Surrogate-model predictions

Calculations on P4/mmm MnIr(112) on I-42d AgGaS2(110) with surrogate r²SCAN+rVV10 (remark: this method failed a lab check: work of separation) yield an ideal work of separation (W_sep) of 2.01 J/m². With surrogate r²SCAN+rVV10, we obtain for Pnma PtSi(100) on Pbcn Mo2C(101) an ideal work of separation (W_sep) of 4.06 J/m². With surrogate r²SCAN+rVV10, we obtain for cubic V3Sb (110) on a cubic KI (110) substrate (remark: this method failed a lab check: work of separation) an ideal work of separation (W_sep) of 0.89 J/m². With surrogate r²SCAN+rVV10, we obtain for NiAl (110)/fluorite-structured CeO2 (110) (remark: this method failed a lab check: a work of adhesion's change between two substrates) a separation work of 1.54 J/m². With surrogate r²SCAN+rVV10, we obtain for tetragonal RbN3 (001) on a tetragonal SrHBr (001) substrate an ideal work of separation (W_sep) of 0.42 J/m². Calculations on orthorhombic MoP2 (111) on an orthorhombic Si2N2O (100) substrate with surrogate r²SCAN+rVV10 (remark: this method failed a lab check: work of separation) yield an ideal work of separation (W_sep) of 2.17 J/m². With surrogate r²SCAN+rVV10, we obtain for Fm-3m HoAs(100) on Imma SiB3(010) (remark: this method failed a lab check: work of separation) an ideal work of separation (W_sep) of 1.74 J/m². Calculations on hexagonal TaB2 (10-11) on a cubic Sc3InN (110) substrate with surrogate r²SCAN+rVV10 yield an ideal work of separation (W_sep) of 2.41 J/m². With surrogate r²SCAN+rVV10, we obtain for tetragonal FePd (101) on a trigonal BaMg2P2 (10-11) substrate (remark: this method failed a lab check: work of separation) an ideal work of separation (W_sep) of 1.32 J/m². Calculations on hexagonal La10Si8O3 (10-10) on an orthorhombic CaAg (111) substrate with surrogate r²SCAN+rVV10 yield an ideal work of separation (W_sep) of 1.44 J/m². Calculations on cubic TiRe (100) on a cubic Fe3Al (100) substrate with surrogate r²SCAN+rVV10 yield an ideal work of separation (W_sep) of 5.97 J/m². Calculations on Pt (111)/TaN-terminated TaN (10−11) (tungsten carbide type) with surrogate r²SCAN+rVV10 (remark: this method has passed no lab check, and failed one on pairs that react) yield a separation work of 3.7 J/m². With surrogate r²SCAN+rVV10, we obtain for cubic Au (111) on a cubic PdAs2 (111) substrate an ideal work of separation (W_sep) of 1.88 J/m². Calculations on P63/mmc Cd(10-10) on P-42m AgIn5Se8(001) with surrogate r²SCAN+rVV10 (remark: this method failed a lab check: work of separation) yield an ideal work of separation (W_sep) of 0.59 J/m². With surrogate r²SCAN+rVV10, we obtain for tetragonal HfSiS (001) on an orthorhombic Y3TaO7 (010) substrate (remark: this method failed a lab check: work of separation) an ideal work of separation (W_sep) of 0.85 J/m². Calculations on orthorhombic CoGe2 (111) on an orthorhombic Ni2Si (001) substrate with surrogate r²SCAN+rVV10 yield an ideal work of separation (W_sep) of 2.88 J/m².